## Ti-Co-Ir-Zn compound TiCoIrZn (space group F-43m)
ML-revTPSS results
ΔE_f: -0.6 eV/atom

## PbTa2PS2 (space group P-6m2), (10-11) surface
ML-RPBE results
adsorption energy of atomic hydrogen at the GGA-RPBE level: -0.4 eV

## Mg-Pd-Al compound MgPdAl (space group Imma), (110) surface
ML-r²SCAN+rVV10 results
specific surface energy: 1.6 J/m²

## Ni3NbO6 (space group C2)
ML-HSE results
predicted E_g: 2.0 eV

## molybdenum dioxide (10-1) (P2_1/c)/ruthenium(0001) (P6_3/mmc) junction
ML-r²SCAN+rVV10 results
remark: this method failed a lab check
interface separation energy: 2.6 J/m²

## copper germanium telluride (010) (Imm2)/indium antimonide (110) (F-43m) junction
ML-r²SCAN+rVV10 results
remark: this method failed a lab check
interface separation energy: 0.7 J/m²

## CaP2 (space group Pna21)
ML-r²SCAN results
high-frequency dielectric constant ε_∞ (r2SCAN): 7.8

## amorphous Sb51As15Se34
ML-r²SCAN results
remark: a learned potential made the glass
ε_s: 35

## Th4ZrGe4MoN14 (space group P-4)
ML-HSE results
predicted E_g: 3.2 eV

## ordered Ba0.0625Sr0.9375O (space group Im-3m), Ba vacancy migration, ion charge: 3, path: the easiest
ML-r²SCAN on a learned potential's paths results
migration energy ΔE_m: 2.4 eV

## osmium(0001) (P6_3/mmc)/Ba2ZrO4(001) (I4/mmm) junction
ML-r²SCAN+rVV10 results
remark: this method failed a lab check
interface separation energy: 1.0 J/m²

## a-SiO1.45N0.36 gate dielectric on ML molybdenum diselenide
ML-r²SCAN with hybrid band edges results
remark: a learned potential made the glass; this method failed a lab check
electron injection barrier: 2.4 eV